BiB3O6 (No. 36) / ML-r²SCAN / ΔEf: -2.2 eV atom⁻¹